These calculated values have been blurred a little, so none is exact

Within approximate HSE06, a complex of Se occupying one As site and a single Ga vacancy at nearest-neighbour separation in zinc-blende GaAs (F-43m) (remark: v_Ga can rearrange into a lower defect) is found to have a neutral binding energy of 1.84 eV.

A nearest-neighbor pair of Ti in place of one Hf atom and Al replacing a Hf atom in polar orthorhombic HfO2 was studied in approximate HSE06, where its binding energy with pair and constituents neutral equals 0.1 eV.

Within approximate HSE06, the nearest-neighbour pair of substitutional P on the In site and substitutional Cd on the In site in zinc-blende InP is found to have a binding energy of the neutral pair of 1.63 eV.

Within approximate HSE06, a missing Si atom paired with a V_Si vacancy in 3C-SiC (F-43m) (remark: v_Si–v_Si(0) can rearrange into a lower defect; v_Si can rearrange into a lower defect) is found to have a binding energy in the neutral charge state of 0.51 eV.

Within approximate HSE06, As on the Si site paired with an O interstitial in alpha-quartz SiO2 (P3221) is found to have an energy released by the reaction As_Si(+1) + O_i(-1) → As_Si–O_i(0) of 2.05 eV.

C at an interstitial site next to the P_Si substitutional defect in silicon was studied in approximate HSE06, where its fixed-charge binding energy (q = +1) equals 0.57 eV.

Within approximate HSE06, substitutional Cl on the O site directly beside the Ca_Ga substitutional defect in β-Ga2O3 (C2/m) is found to have a binding energy for E_F pinned at the host's own trapped hole's level of 0.01 eV.

A vacant N site beside a Ge_Al substitution in wurtzite AlN was studied in approximate HSE06 (remark: a lower state of Ge_Al–v_N(-3) may be missing), where its energy lowering upon pairing, Ge_Al(-1) + v_N(-2) → Ge_Al–v_N(-3) equals 3.06 eV.

A single O vacancy adjacent to Sn at a site normally held by Ga in crystalline InGaZnO4, with Ga and Zn ordered in rows was studied in approximate HSE06, where its binding energy of the +1 complex equals 1.1 eV.

Within approximate HSE06, the In_Zn-Si_Zn complex in wurtzite ZnO is found to have a charge-neutral pair binding energy of -0.76 eV.

A vacancy on the O sublattice in the first coordination shell of F substituting for O in rutile GeO2 was studied in approximate HSE06, where its binding energy when E_F lies at mid-gap equals -0.57 eV.

The P_Se substitutional defect in the first coordination shell of a single Se vacancy in 2H-WSe2 (P63/mmc) was studied in approximate HSE06, where its binding energy (positive if they attract) (Fermi level at mid-gap) equals 0.18 eV.